Estimates for ideal, clean interfaces

At the ML-r2SCAN+rVV10 level, silicon disulfide (110) (Ibam)/titanium dioxide (112) (I4_1/amd) shows an ideal work of separation of 0.22 J/m².
At the ML-r2SCAN+rVV10 level, aluminum (110) (Fm-3m)/Nb6C5 (11-1) (C2/m) shows an ideal work of separation of 2.99 J/m².
According to ML-r2SCAN+rVV10, Ru4Si3 (010) (Pnma)/ScAlN2 (010) (Pmc2_1) [wurtzite (10-10)] (remark: this method failed a lab check: work of separation) has an ideal work of separation of 2.32 J/m².
At the ML-r2SCAN+rVV10 level, HgIn (01-12) (R-3m)/titanium trialuminide (101) (I4/mmm) shows an ideal work of separation of 2.07 J/m².
At the ML-r2SCAN+rVV10 level, Pd13Te3 (100) (Fd-3m)/TiAlN2 (001) (P4/mmm) [rock salt (100)] shows an ideal work of separation of 2.63 J/m².
According to ML-r2SCAN+rVV10, Fm-3m PaAs(100) on Pn-3m SiC2N4(100) (remark: this method failed a lab check: work of separation) has an ideal work of separation of 1.82 J/m².
According to ML-r2SCAN+rVV10, molybdenum (100) (Im-3m)/Rb2PtS2 (011) (Immm) (remark: this method failed a lab check: work of separation) has an ideal work of separation of 1.2 J/m².
At the ML-r2SCAN+rVV10 level, iron borate (10-14) (R-3c)/Ba2HfS4 (001) (I4/mmm) shows an ideal work of separation of 0.6 J/m².